Q: What does ML-DFT (r2SCAN) give for AlCu4Zr (#216)?
A: The estimated band-gap energy is 0.00 eV.

Q: What does ML-DFT (r2SCAN) give for Ru2SnGe (P4/mmm)?
A: The estimated band-gap energy is 0.00 eV.

Task: estimate the ML-DFT (r2SCAN) result for TiSm2O5 (#36) (remark: 4f levels left out).
Answer: estimated band-gap energy 3.90 eV

Task: estimate the ML-r2SCAN+U result for Mn4CaSr6O13 (#4).
Answer: estimated band-gap energy 2.33 eV

Task: estimate the ML-TASK result for TaTi4N4 (#87).
Answer: estimated band-gap energy 0.00 eV

Q: What does ML-optB86b-vdW give for Cu4P3Se4 (#2)?
A: The estimated band-gap energy is 0.65 eV.

Q: What does ML-r2SCAN+U give for Cd4NiTi3O12 (P-1)?
A: The estimated band-gap energy is 1.02 eV.

Q: What does ML-DFT (r2SCAN) give for Li3Si3Pd3N7 (#5)?
A: The estimated band-gap energy is 0.78 eV.